These calculated values have been blurred a little, so none is exact

At the approximate HSE06 level, the +4 state of interstitial Si in HfO2 (monoclinic) shows a migration barrier (within the (1 0 0) plane) of 2.57 eV. At the approximate HSE06 level, a single Ga vacancy immediately neighbouring Si at a site normally held by Ga in wurtzite GaN shows a binding energy, neutral complex from neutral partners of 2.7 eV. According to approximate HSE06, a complex of one B atom in place of a host Si atom and P at a site normally held by C at nearest-neighbour separation in 4H-SiC (remark: B_Si–P_C(0) can rearrange into a lower defect) has a binding energy at E_F = the valence band's top of 1.44 eV. At the approximate HSE06 hybrid DFT level, a substitutional gold dopant neighboring an interstitial vanadium atom in c-silicon shows a binding energy (positive if they attract) (Fermi level at mid-gap) of 1.21 eV.